The numbers that follow are not calculations or measurements: all are machine-learned estimates of what the specified method would give. Some random noise has been added.

The interface segregation energy (lowest-energy interface site minus semiconductor bulk site) for amorphous Y2Zr2O7 on Si3Ge(001) with the F interstitial at the interface (remark: an idealized interface; a learned potential made the glass), according to surrogate r2SCAN, is -1.7 eV.
For a single Te atom replacing Si placed at the ScPd2Ga (relaxed from COD 1523491)-on-Si(001) interface (remark: an idealized interface), the segregation energy (minimum dopant energy over interface sites minus its energy within the semiconductor) at the surrogate r2SCAN level of theory is about -1.70 eV.
Surrogate r2SCAN puts the interface segregation energy for the NbO/Si(111) heterointerface hosting one vanadium atom in an interstitial position (remark: an idealized interface) at -1.6 eV.
For reference, the surrogate r2SCAN segregation energy (energy change on moving the dopant from inside the semiconductor to its most stable interface site) for In at a site normally held by Si at the interface of amorphous Mg0.8Al0.2O1.1 on Si(001) (remark: an idealized interface; a learned potential made the glass) is -0.2 eV.
